Machine-learning estimates, not calculations

Pmmn CuTe(001) on Fm-3m Ir2P(110) by ML-predicted r²SCAN+rVV10 => work of separation 1.31 J/m²
Tc(0001) on Tb(101̄1) by ML-predicted r²SCAN+rVV10 => work of separation 3.48 J/m²
R-3m BaGeF6(11-20) on I-42d SiO2(101) by ML-predicted r²SCAN+rVV10 => work of separation 0.99 J/m²
PrMg(110) on SrNb₂O₆(010) by ML-predicted r²SCAN+rVV10 (remark: this method failed a lab check: work of separation) => work of separation 1.67 J/m²